| Formula | Symmetry | Theory | Predicted band gap [eV] |
|---|---|---|---|
| orthorhombic Ag₂CdGeTe₄ | Cmce, orthorhombic | ML-evGW0 | 0.72 |
| K2AgNbSe4 | Fddd | ML-DFT-HSE06 | 2.53 |
| monoclinic Mo₂Rb₃S₄ | C2/c, monoclinic | ML-DFT-HSE06 | 0.73 |
| Sr2GeO4 | P-1 | ML-DFT-HSE06 | 5.34 |
| triclinic Mn₃O₂₄P₆Te₂W | P1, triclinic | ML-DFT-HSE06 | 1.79 |
| hexagonal AlBe₄CuO₆ | P6₃/mmc, hexagonal | ML-GW (G₀W₀@r²SCAN) | 4.65 |
| rhombohedral Cs₆I₈Pb | R-3, rhombohedral | ML-DFT-HSE06 | 4.29 |
| HfWSe4F2 | P1 | ML-DFT-HSE06 | 1.47 |
| monoclinic AlI₆Sb | C2/m, monoclinic | ML-DFT-HSE06 | 2.77 |
| orthorhombic LaO₆Se₂Tl | Amm2, orthorhombic | ML-DFT-HSE06 | 4.38 |
| tetragonal Ba₂F₂SnTe₂ | P-4m2, tetragonal | ML-DFT-HSE06 | 1.28 |
| AgGaIn4S8 | P-42m | ML-HSE06 with spin-orbit coupling | 1.74 |
| trigonal CaF₁₄Hg₂K₄Ni | P-3m1, trigonal | ML-DFT-HSE06 | 2.37 |
| monoclinic CsV₃O₈ (caesium trivanadate) | P2₁/m, monoclinic | ML-DFT-HSE06 | 3.39 |
| orthorhombic Br₃C₂La₃ | C222₁, orthorhombic | ML-DFT-HSE06 | 0.19 |
| tetragonal Be₄GeS₄Se | P4₂/nnm, tetragonal | ML-DFT-HSE06 | 1.75 |